Rough figures, taken from calculations and perturbed at random.

Applied to the Sc_Hf-La_Hf complex in orthorhombic HfO2 (hafnium oxide) (Pca21, no. 29) (remark: the host may rearrange around La_Hf–Sc_Hf(0)), approximate HSE06 gives the metastable trap depth Ec − Et (0/-) as about 4.56 eV.
If approximate HSE06 is used for the Mg_Al-Ca_La complex in rhombohedral lanthanum aluminate, the resulting metastable trap depth Ec − Et (-/2-) is 4.91 eV.
Approximate HSE06 | Ge on Al's site in wurtzite AlN (P63mc) | metastable trap depth Ec − Et (0/-) | about 1.6 eV
The approximate HSE06 value of the metastable trap depth Ec − Et (2+/+) for the Sc_Mg-Ga_Mg complex in rock-salt magnesium oxide is about 0.93 eV.
The metastable trap depth Ec − Et (2+/+) that approximate HSE06 assigns to the H_i-H_i complex in rock-salt magnesium oxide is 2.2 eV.
The entry for the Si_Hf-P_Si complex in tetragonal HfSiO4 (hafnium silicate) (I41/amd, no. 141) records the approximate HSE06 metastable trap depth Ec − Et (2-/3-) as 1.42 eV.
[approximate HSE06] The metastable trap depth Ec − Et (0/-) for N on O's site next to Si on La's site in hexagonal La2O3 (P-3m1) is about 0.4 eV.
If you need the metastable trap depth Ec − Et (4+/3+) for S on O's site next to Ti on Ga's site in β-Ga2O3 (C2/m), approximate HSE06 gives about 3.8 eV.
Approximate HSE06 predicts the metastable trap depth Ec − Et (+/0) for S on O's site in beta-Ga2O3 (C2/m) to be about 3.09 eV.
With exchange and correlation described by approximate HSE06, the metastable trap depth Ec − Et (2-/3-) for the H_i-Vac_O complex in α-alumina is about 0.8 eV.
According to approximate HSE06, the metastable trap depth Ec − Et (0/-) for the La_Zr-La_Zr complex in monoclinic zirconia (P21/c, no. 14) (remark: the host may rearrange around La_Zr–La_Zr(0)) equals about 4.06 eV.
